Surrogate-model predictions

When AgMg (110) on B-terminated CuAl2-type Mo2B (001) is calculated with estimated r2SCAN+rVV10 (remark: this method has passed no lab check, and failed one on pairs that react), the W_sep is 2.7 J/m².
When P4/mmm NbIr(100) on P-3m1 La2O3(0001) is calculated with estimated r2SCAN+rVV10 (remark: this method failed a lab check: work of separation), the W_sep is 1.8 J/m².
We ran estimated r2SCAN+rVV10 on Pd (001) on rhombohedral perovskite-type LaAlO3 (10−10) (remark: this method failed a lab check: a work of adhesion's change between two substrates) and found that its W_sep is 1.2 J/m².
We ran estimated r2SCAN+rVV10 on CoAl (100)/CuGaO2 (01-12) (remark: this method failed a lab check: work of separation) and found that its W_sep is 2.3 J/m².
When TiSi (001)/KCl (100) is calculated with estimated r2SCAN+rVV10 (remark: this method failed a lab check: work of separation), the W_sep is 0.5 J/m².
When F-43m ZnS(110) on P-3m1 MgCl2(0001) is calculated with estimated r2SCAN+rVV10, the W_sep is 0.2 J/m².
We ran estimated r2SCAN+rVV10 on P6/mmm TaB2(0001) on Pnma TiB(101) and found that its W_sep is 5.9 J/m².
When V2GaC (10-10)/Cs (110) is calculated with estimated r2SCAN+rVV10, the W_sep is 0.8 J/m².
When BaCO3 (001)/BaAu2O4 (100) is calculated with estimated r2SCAN+rVV10, the W_sep is 0.8 J/m².
When TaN (10-10) (P-6m2)/ZnIn2Se4 (100) is calculated with estimated r2SCAN+rVV10 (remark: this method failed a lab check: work of separation), the W_sep is 0.3 J/m².
When hexagonal GaN (10-10)/InAs (100) is calculated with estimated r2SCAN+rVV10, the W_sep is 1 J/m².
We ran estimated r2SCAN+rVV10 on NbAs (103)/Pt (100) and found that its W_sep is 3.6 J/m².
We ran estimated r2SCAN+rVV10 on Fe (110) on C40-type VSi2 (0001) (remark: this method has passed no lab check, and failed one on pairs that react) and found that its W_sep is 4.8 J/m².
When R-3m Al4C3(0001) on Fm-3m Rb2Te(111) is calculated with estimated r2SCAN+rVV10, the W_sep is 0.3 J/m².
When Zr (0001)/SrMg2Sb2 (0001) is calculated with estimated r2SCAN+rVV10 (remark: this method failed a lab check: work of separation), the W_sep is 1.7 J/m².
We ran estimated r2SCAN+rVV10 on TbMg (100)/B6O (01-12) (remark: this method failed a lab check: work of separation) and found that its W_sep is 3.8 J/m².
We ran estimated r2SCAN+rVV10 on Ba (110) on rutile-type MgF2 (100) (remark: this method failed a lab check: a work of adhesion's change between two substrates) and found that its W_sep is 0.4 J/m².
We ran estimated r2SCAN+rVV10 on TaP (101)/HfTe2 (0001) and found that its W_sep is 0.5 J/m².
When Imm2 Cu2SnTe3(101) on Fm-3m PbS(111) is calculated with estimated r2SCAN+rVV10 (remark: this method failed a lab check: work of separation), the W_sep is 0.4 J/m².
When Sc (0001) on CrB-type NbB (010) is calculated with estimated r2SCAN+rVV10 (remark: this method has passed no lab check, and failed one on pairs that react), the W_sep is 3.9 J/m².
When Pt2B (0001)/Ca3VN3 (010) is calculated with estimated r2SCAN+rVV10 (remark: this method failed a lab check: work of separation), the W_sep is 1.8 J/m².
When ZnSe2 (100)/LaOBr (001) is calculated with estimated r2SCAN+rVV10, the W_sep is 0.2 J/m².
We ran estimated r2SCAN+rVV10 on TiIr3 (110)/Ca2AsI (10-14) (remark: this method failed a lab check: work of separation) and found that its W_sep is 1.8 J/m².
When CuS2 (100)/Hf3Al3C5 (0001) is calculated with estimated r2SCAN+rVV10, the W_sep is 2.8 J/m².